# Estimates from a network trained on simulations for possibly hypothetical materials

Q: What does ML-r2SCAN meta-GGA give for Sc₃Ir₂Ge₃ [Cmcm]?
A: The elastic constant C12 is 97 GPa.

Task: estimate the ML-r2SCAN meta-GGA result for BaPt(SO4)2 [P-1].
Answer: elastic constant C12 25 GPa